## ML BiOBr on an In(001) electrode
ML-r2SCAN+rVV10 with HSE06 band edges results
remark: this method failed a lab check
barrier height ΦBn: -0.4 eV

## amorphous As37Se42Ta21
ML-r2SCAN+rVV10 results
remark: a learned potential made the glass
energy of formation: -0.4 eV/atom

## ZrRu(100) (Pm-3m) grown on Ni3Si(111) (Pm-3m), lattice match 3
ML-r2SCAN+rVV10 results
remark: this method failed a lab check
interfacial work of separation: 4.2 J m-2

## orthorhombic MgTe2Se5 (Pbcn)
ML-r2SCANh results
low-frequency dielectric constant: 18

## triclinic Bi4Hg2K2Te2S6O7 (P-1)
ML-r2SCAN+rVV10 results
isotropic average of the lattice thermal conductivity tensor at 300 K without isotopic disorder (phonon Boltzmann equation, r2SCAN meta-GGA): 0.7 W m-1 K-1

## orthorhombic PdCu3SbSe5 (Pma2)
ML-r2SCAN+rVV10 results
plasma frequency: 2.1 eV

## glassy 34.2P2O5·60.4MgO·5.4ZrO2
ML-r2SCAN+rVV10 results
remark: a learned potential made the glass
density (d): 2.9 g/cc

## cubic AlGa3Ni4(100) slab (Im-3m)
ML-r²SCAN results
surface energy σ: 1.9 J m-2

## monoclinic Si2S5 (C2/c), point defect Vac_S (q = 0), S-rich regime
ML-r2SCAN+rVV10 results
energy of formation: 1.1 eV

## NiAl(110) on Hf-ended SrHfO3(101) (orthorhombic perovskite structure)
ML-r2SCAN+rVV10 results
remark: this method failed a lab check
interfacial work of separation: 1.5 J m-2

## YSc0.25In0.75O3/YInO3 on Sr0.5Pb0.5Hf0.5Sn0.5O3(001)
an ML model of a dielectric-dependent hybrid + SOC results
remark: this method failed a lab check
valence band offset Ev(YSc0.25In0.75O3) − Ev(YInO3): -0.1 eV

## glassy 55.1SiO2·20.3Y2O3·13Bi2O3·11.6B2O3
ML-r2SCAN with HSE06's shift results
remark: a learned potential made the glass; this method failed a lab check
estimated Tauc bandgap Eg: 4.6 eV

## interface between Fe3Si and 6H-SiC(000-1)
ML-r²SCAN results
interface energy per unit area: 2.9 J m-2

## amorphous Al68Mg23Si9 oxide
ML-r²SCAN results
remark: a learned potential made the glass
ΔEf: -3.1 eV/atom

## a-HfO2 with an InPt overlayer
ML-r²SCAN results
remark: a learned potential made the glass
work of separation with slabs frozen at the interface geometry: 0.9 J m-2

## monoclinic Sr5TeSe2S2 (C2/m)
ML-r2SCAN+rVV10 results
electron effective mass: 0.4 mₑ

## tetragonal InAu2Ho2 (P4/mbm)
ML-r²SCAN results
plasma frequency: 4.2 eV

## rhombohedral Pt2Ag3Sc4Ca6 (R-3)
ML-r²SCAN results
bulk resistivity at room temperature: 86 μΩ·cm

## triclinic In3Cs6Sb2As3 (P-1), point defect C_As
ML-HSE06 results
remark: further charges may be stable
acceptor level (0/-) above Ev: 0.8 eV

## triclinic Mo3FeCaSrO12 (P-1)
ML-r2SCAN, quasi-harmonic to first order results
r2SCAN-calculated average linear thermal expansivity at T = 300 K: 11 ppm/°C

## glassy 39.4Nb2O5·39.4WO3·14.6SiO2·6.6Al2O3
ML-r2SCAN+rVV10 results
remark: a learned potential made the glass
density (d): 4.1 g/cc

## ML WSSe (S side down) on a Zn(0001) electrode
ML-r2SCAN+rVV10 with HSE06 band edges results
remark: this method failed a lab check
barrier height ΦBn: 0.4 eV

## rhombohedral AlSi3C3N (R3m), point defect Vac_Al (q = 0), Al-rich regime
ML-r²SCAN results
energy of formation: 6.8 eV

## tetragonal FeAl3Ti3YGd (P4/mmm)
ML-r²SCAN results
estimated band gap Eg: 0.0 eV

## hexagonal diiridium phosphide (P-62m)
ML-r²SCAN results
remark: without LO-TO splitting
ω_max(Γ): 413 cm-1

## a-Zn0.9Ta0.1O0.7N0.3/4H-SiC
ML-r2SCAN with hybrid band edges results
remark: a learned potential made the glass; this method failed a lab check
conduction-edge offset (Zn0.9Ta0.1O0.7N0.3 relative to 4H-SiC): -1.6 eV

## interface between Ga(010) and BiOCl(001) (matlockite type)
ML-r2SCAN+rVV10 results
remark: this method failed a lab check
interfacial work of separation: 0.3 J m-2

## monoclinic V3NaO3F10(10-2) slab (P2_1/m), from the bulk band edges
ML-HSE06 results
valence band maximum below the vacuum level: 10.8 eV

## monoclinic Ba2LiB5O10(111) slab (P2_1/m), from the bulk band edges
ML-r²SCAN results
valence band maximum below the vacuum level: 6.0 eV

## tetragonal Mo5VZr2N3 (P4/mmm)
ML-r²SCAN results
shear modulus μ: 140 GPa

## monoclinic Lu2Y2Te3Se2S2(11-1) slab (P2/m)
ML-r²SCAN results
surface energy σ: 0.3 J m-2

## orthorhombic Zn5Co6Ta (Cmmm)
ML-r²SCAN results
plasma frequency: 2.8 eV